Surrogate-model predictions

formula  functional  remark  work of separation W_sep [J/m2]
cubic HfN(100) on top of cubic Rb2S(110)  ML-predicted r2SCAN+rVV10  this method failed a lab check: work of separation  0.6
hexagonal Ta3AlC2(0001) on top of 6H SiC(0001)B  ML-predicted r2SCAN+rVV10  this method failed a lab check: work of separation  5.61